Estimates, from a fitted model

compound | ML-estimated Poisson's ratio
CrCdNi 0.32
Yb2ZnO4 0.30
LaAl0.5Sc4.5 0.27
BeGeAs2 0.21
Ti0.5Al0.5B1.97 0.16
F2 0.27
LuB6 0.30
Sr4O5 0.26
Tl2TiO3 (C2/m) 0.31
SmGaNi 0.33
Pt3Cu2 (#139) 0.34
Sm2Al3Co 0.25
Ho3POCl4 0.27
La0.35Ho2.65NbO7 0.27
TiOCN 0.30
MoS0.93O2.07 0.24
Ce2Nb 0.31
Ba2Mn2P2O 0.25
La2Pd3 0.37
MnPd0.96Zn0.04Pt2O6 0.35
Mg7VSi2N9 0.27
Te0.4Se0.6I4 0.28
Cr3Se2 0.29
Al3CuH12N2 (#14) 0.27
Ce2C 0.28
Ta0.99Hf0.01C0.87 0.23
Co2B2Pt 0.33
Ti6Ca4Se7S3 0.24
Ba14Si5O24 0.29
Dy0.25Pr0.75 (#194) 0.28
Fe3SN3Cl2O10 0.29
Mo0.7Cl0.3NbV 0.34